Estimated by a model fitted to DFT

ML-r2SCAN+rVV10 gives a HfRu(111) (Pm-3m)/Fe4N(111) (Pm-3m) junction a work of separation of 4.22 J m⁻². ML-r2SCAN+rVV10 predicts that a Pt2Si(112) (I4/mmm)/NiAl(110) (Pm-3m) junction has a work of separation of 3.49 J m⁻². ML-r2SCAN+rVV10 predicts that a Pd2B(110) (Pnnm)/Ac(111) (Fm-3m) junction has a work of separation of 2.9 J m⁻². ML-r2SCAN+rVV10 predicts that a NbSb2(10-1) (C2/m)/LaNi2(100) (Fd-3m) junction has a work of separation of 2.29 J m⁻². ML-r2SCAN+rVV10 gives a NiSi(011) (Pnma)/HfSe2(0001) (P-3m1) junction (remark: this method failed a lab check: work of separation) a work of separation of 0.59 J m⁻². ML-r2SCAN+rVV10 gives a K2Se(110) (Fm-3m)/B6O(01-12) (R-3m) junction a work of separation of 0.98 J m⁻². ML-r2SCAN+rVV10 predicts that a Pt2Te3(0001) (R-3m)/Ru(10-10) (P63/mmc) junction has a work of separation of 2.16 J m⁻². ML-r2SCAN+rVV10 predicts that Pm-3n Mo3Ga(111) on R-3m KDyS2(0001) (remark: this method failed a lab check: work of separation) has a work of separation of 0.5 J m⁻². ML-r2SCAN+rVV10 gives a CaPtO3(001) (Cmcm)/AlGaN2(010) (Pmc21) [wurtzite (10-10)] junction a work of separation of 1.83 J m⁻². ML-r2SCAN+rVV10 predicts that an YAlO3(100) (Pnma)/LaAlO3(10-14) (R-3c) junction has a work of separation of 3.99 J m⁻². ML-r2SCAN+rVV10 gives R-3m Y2C(0001) on Fm-3m SrTe(100) (remark: this method failed a lab check: work of separation) a work of separation of 0.79 J m⁻². ML-r2SCAN+rVV10 predicts that a V5Si3(110) (I4/mcm)/AlF3(10-14) (R-3c) junction (remark: this method failed a lab check: work of separation) has a work of separation of 1.25 J m⁻².